Surrogate-model predictions

Compound; Symmetry; Case; Theory; Remark; Result
InGaZnO4; P2/m; nitrogen at an oxygen site next to zinc on the gallium site, an ordered alloy; surrogate HSE06; shallow levels aren't counted; +3/-1 thermodynamic level (from VBM) 1.61 eV
rutile TiO2; -; Ni interstitial beside an Al_Ti substitution; estimated HSE06; shallow levels aren't counted; 0/-1 ionization level above the VBM 2.85 eV
4H-carborundum; -; complex of the Co interstitial and a vanadium atom occupying a Si lattice site; surrogate HSE06 hybrid DFT; shallow levels aren't counted; (+/0) CTL above the VBM 1.44 eV
wurtzite GaN; -; P substituting for N next to a Re_Ga substitution; ML-predicted HSE06; shallow levels aren't counted; 0/-1 level relative to the VBM 2.99 eV
fluorite CaF2; -; single Ba atom replacing Ca directly beside Si at a site normally held by Ca; estimated HSE06; shallow levels aren't counted; transition level above valence band (+2/0) 6.5 eV
Hf0.5Zr0.5O2 in hafnia's polar orthorhombic form, with Hf and Zr in alternate (001) planes; -; gallium in place of one oxygen atom paired with manganese in place of one zirconium atom; ML-HSE06; shallow levels aren't counted; (+4/+3) level measured from the valence band maximum 2.05 eV
monoclinic ZrO2; -; Li_Zr-V_O complex; estimated HSE06; shallow levels aren't counted; -1/-2 level, VBM-referenced 4.64 eV
m-HfO2; -; As at an O site paired with a La_Hf substitution; surrogate HSE06; shallow levels aren't counted; +2/+1 thermodynamic level (from VBM) 2.31 eV
antiferrodistortive SrTiO3; -; complex of substitutional Nb on the Sr sublattice and a Co_i interstitial; ML-predicted HSE06; shallow levels aren't counted; thermodynamic +4/+3 level above the valence band 2.32 eV